A fitted model's guesses (not first-principles results)

At the ML-r2SCAN with HSE06 band edges level, a F-for-O substitution (F_{O}) in columbite-type magnesium niobate (remark: further charges may be stable) shows a trap level Et − Ev (+1/0) of 3.98 eV.
At the ML-HSE06 level, a S monovacancy (V_{S}) in BaSr4Au2S8 [I4/mmm] (remark: further charges may be stable) shows a trap level Et − Ev (+1/0) of 0.73 eV.
At the ML-DD-RSH-CAM level, a N monovacancy (V_{N}) in AuAl7N8 [I-43m] (remark: further charges may be stable) shows a trap level Et − Ev (+1/0) of 2.33 eV.
At the ML-HSE06 level, an In-for-Cd substitution (In_{Cd}) in ordered CdSe0.2S0.8 [R3m] (remark: further charges may be stable) shows a trap level Et − Ev (+1/0) of 1.68 eV.
According to ML-HSE06, a native Si interstitial (Si_{i}) in magnesium silicon nitride (MgSiN2) [P63/mmc] (remark: further charges may be stable) has a trap level Et − Ev (+1/0) of 3.42 eV.
At the ML-DD-RSH-CAM level, a F-for-O substitution (F_{O}) in Cr2GaSbO6 [I4/m] (remark: further charges may be stable) shows a trap level Et − Ev (+1/0) of 2.69 eV.
According to ML-DD-RSH-CAM, a Li-for-Sr substitution (Li_{Sr}) in feldspar-type SrGa2Si2O8 (remark: further charges may be stable) has a trap level Et − Ev (+1/0) of 1.08 eV.
According to ML-DD-RSH-CAM, F on S's site in InSiS3 [P-31m] (remark: further charges may be stable) has a trap level Et − Ev (+1/0) of 2.36 eV.
According to ML-r2SCAN with HSE06 band edges, Hf on Na's site in Na2HfSi2O7 [P-1] (remark: further charges may be stable) has a trap level Et − Ev (+1/0) of 5.61 eV.
According to ML-r2SCAN with HSE06 band edges, a Cl-for-O substitution (Cl_{O}) in PaVO5 [P2] (remark: further charges may be stable) has a trap level Et − Ev (+1/0) of 2.41 eV.
According to ML-HSE06, a Sb-for-Ge substitution (Sb_{Ge}) in ordered SrSn0.5Ge0.5P2 [I-4] (remark: further charges may be stable) has a trap level Et − Ev (+1/0) of 1.27 eV.
At the ML-HSE06 level, Sn on Ga's site in GaAlTe3 [Cc] (remark: further charges may be stable) shows a trap level Et − Ev (+1/0) of 0.81 eV.
At the ML-DD-RSH-CAM level, antisite P on the Zn sublattice (P_{Zn}) in zinc tin phosphide (ZnSnP2) [I-42d] (remark: further charges may be stable) shows a trap level Et − Ev (+1/0) of 1.16 eV.
According to ML-HSE06, a Zr-for-La substitution (Zr_{La}) in LaMg3Sb3 [P63/mmc] (remark: further charges may be stable) has a trap level Et − Ev (+1/0) of 0.58 eV.
According to ML-r2SCAN+rVV10 with HSE06 band edges, F on S's site in KCuS [Pnma] (remark: further charges may be stable) has a trap level Et − Ev (+1/0) of 1.51 eV.
According to ML-HSE06, Pd on Ga's site in CaGa2O4 [Pna21] (remark: further charges may be stable) has a trap level Et − Ev (+1/0) of 2.05 eV.
At the ML-r2SCAN+rVV10 with HSE06 band edges level, Br on S's site in PtS2 [R-3m] (remark: further charges may be stable) shows a trap level Et − Ev (+1/0) of 1.30 eV.
According to ML-r2SCAN with HSE06 band edges, interstitial H in AuOF [R-3] (remark: further charges may be stable) has a trap level Et − Ev (+1/0) of 1.94 eV.
At the ML-HSE06 level, a F-for-S substitution (F_{S}) in Ca3C3S [P1] (remark: further charges may be stable) shows a trap level Et − Ev (+1/0) of 1.43 eV.
According to ML-HSE06, a Dy-for-Sr substitution (Dy_{Sr}) in Ba2SrO3 [Immm] (remark: further charges may be stable; 4f levels left out) has a trap level Et − Ev (+1/0) of 3.56 eV.
According to ML-HSE06, a native Zn interstitial (Zn_{i}) in ZnB2Se4 [Pban] (remark: further charges may be stable) has a trap level Et − Ev (+1/0) of 1.57 eV.
According to ML-DD-RSH-CAM, interstitial H in ScTaO4 [Pnc2] (remark: further charges may be stable) has a trap level Et − Ev (+1/0) of 5.42 eV.
At the ML-DD-RSH-CAM level, a N-for-O substitution (N_{O}) in Au2O(SeO3)2 [Pba2] (remark: further charges may be stable) shows a trap level Et − Ev (+1/0) of 0.94 eV.
According to ML-r2SCAN with HSE06 band edges, Cs on Mn's site in CsMnInTe3 [C2/c] (remark: further charges may be stable) has a trap level Et − Ev (+1/0) of 0.57 eV.